- β-La0.5In0.25Ga1.25O3/β-AlIn0.5Ga0.5O3 heterojunction, pseudomorphic on β-Ga2O3(010): an ML model of a dielectric-dependent hybrid + SOC (remark: this method failed a lab check) hole barrier from the first layer into the second 0.12 eV
- β-(Al0.25Ga0.75)2O3/β-Al1.25In0.5Ga0.25O3 heterojunction, pseudomorphic on β-AlGaO3(001): an ML model of a dielectric-dependent hybrid + SOC (remark: this method failed a lab check) hole barrier from the first layer into the second 0.00 eV
- Sr0.5Ca0.5TiO3/PbHf0.5Ge0.5O3 heterojunction, pseudomorphic on CaGeO3(001): an ML model of a dielectric-dependent hybrid + SOC (remark: this method failed a lab check) hole barrier from the first layer into the second -0.85 eV
- β-(Al0.25Ga0.75)2O3/β-(Al0.625Ga0.375)2O3 heterojunction, pseudomorphic on β-Al0.5Ga1.5O3(001): an ML model of a dielectric-dependent hybrid + SOC (remark: this method failed a lab check) hole barrier from the first layer into the second 0.21 eV
- β-(Al0.375Ga0.625)2O3/β-Al1.5In0.25Ga0.25O3 heterojunction, pseudomorphic on β-AlGaO3(001): an ML model of a dielectric-dependent hybrid + SOC (remark: this method failed a lab check) hole barrier from the first layer into the second 0.18 eV
- CaZrO3/Ba0.5Pb0.5HfO3 heterojunction, pseudomorphic on BaTiO3(001): an ML model of a dielectric-dependent hybrid + SOC (remark: this method failed a lab check) hole barrier from the first layer into the second -0.86 eV
- La0.5Bi0.5ScO3/YIn0.75Lu0.25O3 heterojunction, pseudomorphic on CaZrO3(001): an ML model of a dielectric-dependent hybrid + SOC (remark: this method failed a lab check) hole barrier from the first layer into the second 0.49 eV
- PbTiO3/Sr0.5Ca0.5ZrO3 heterojunction, pseudomorphic on SrTiO3(001): an ML model of a dielectric-dependent hybrid + SOC (remark: this method failed a lab check) hole barrier from the first layer into the second 1.56 eV
- Sr0.5Ca0.5TiO3/SrHfO3 heterojunction, pseudomorphic on GdScO3(001): an ML model of a dielectric-dependent hybrid + SOC (remark: this method failed a lab check) hole barrier from the first layer into the second 0.73 eV
- PbSnO3/LaScO3 heterojunction, pseudomorphic on Y0.5Bi0.5ScO3(001): an ML model of a dielectric-dependent hybrid + SOC (remark: this method failed a lab check) hole barrier from the first layer into the second 0.54 eV
- β-Al1.25In0.5Ga0.25O3/β-(Al0.75Ga0.25)2O3 heterojunction, pseudomorphic on β-Ga2O3(010): an ML model of a dielectric-dependent hybrid + SOC (remark: this method failed a lab check) hole barrier from the first layer into the second -0.02 eV
- Ba0.5Sr0.5HfO3/La0.5Bi0.5In0.5Y0.5O3 on CaZrO3(001): an ML model of a dielectric-dependent hybrid + SOC (remark: this method failed a lab check) hole barrier from the first layer into the second -1.26 eV
- Ba0.5Sr0.5HfO3/PbTiO3 heterojunction, pseudomorphic on SrHf0.25Ti0.75O3(001): an ML model of a dielectric-dependent hybrid + SOC (remark: this method failed a lab check) hole barrier from the first layer into the second -1.49 eV
- K0.5Ag0.5NbO3/Sr0.5Ca0.5Sn0.5Ti0.5O3 heterojunction, pseudomorphic on KNbO3(001): an ML model of a dielectric-dependent hybrid + SOC (remark: this method failed a lab check) hole barrier from the first layer into the second 0.72 eV
- LaScO3/Sr0.5Ca0.5Zr0.5Ti0.5O3 heterojunction, pseudomorphic on SrTiO3(001): an ML model of a dielectric-dependent hybrid + SOC (remark: this method failed a lab check) hole barrier from the first layer into the second 0.34 eV
- Ba0.5Pb0.5SnO3/KTaO3 heterojunction, pseudomorphic on PrScO3(001): an ML model of a dielectric-dependent hybrid + SOC (remark: this method failed a lab check) hole barrier from the first layer into the second 0.16 eV
- β-Al0.25In0.25Ga1.5O3/β-(Al0.75Ga0.25)2O3 heterojunction, pseudomorphic on β-AlGaO3(010): an ML model of a dielectric-dependent hybrid + SOC (remark: this method failed a lab check) hole barrier from the first layer into the second 0.21 eV
- LaGaO3/K0.5Na0.5NbO3 on KTaO3(001): an ML model of a dielectric-dependent hybrid + SOC (remark: this method failed a lab check) hole barrier from the first layer into the second -0.15 eV
- CaTiS3/SrZr0.25Ge0.75O3 heterojunction, pseudomorphic on BaSnO3(001): an ML model of a dielectric-dependent hybrid + SOC (remark: this method failed a lab check) hole barrier from the first layer into the second 0.14 eV
- La0.5Y0.5Al0.75Sc0.25O3/NaTa0.5Sb0.5O3 on Ba0.5Sr0.5Hf0.5Sn0.5O3(001): an ML model of a dielectric-dependent hybrid + SOC (remark: this method failed a lab check) hole barrier from the first layer into the second 0.24 eV
- BiAl0.5Sc0.5O3/PbHf0.5Ti0.5O3 heterojunction, pseudomorphic on SrTiO3(001): an ML model of a dielectric-dependent hybrid + SOC (remark: this method failed a lab check) hole barrier from the first layer into the second -0.26 eV
- β-Al1.25In0.25Ga0.5O3/β-Al1.25Ga0.75O3 on β-Al0.5In0.25Ga1.25O3(−201): an ML model of a dielectric-dependent hybrid + SOC (remark: this method failed a lab check) hole barrier from the first layer into the second 0.15 eV
- NaTaO3/AgTa0.5Nb0.5O3 heterojunction, pseudomorphic on BaZrO3(001): an ML model of a dielectric-dependent hybrid + SOC (remark: this method failed a lab check) hole barrier from the first layer into the second -0.42 eV
- BiScO3/YGaO3 on SrTiO3(001): an ML model of a dielectric-dependent hybrid + SOC (remark: this method failed a lab check) hole barrier from the first layer into the second 1.13 eV